formula; space group; method; result
cubic carnegieite NaAlSiO4; -; ML-r2SCAN, quasi-harmonic to first order; average linear CTE at 300 K (r2SCAN) 6.7 ppm/°C
ThSc2Cu3; Cccm; ML-r2SCAN, from the Fermi surface; average plasma frequency 3.63 eV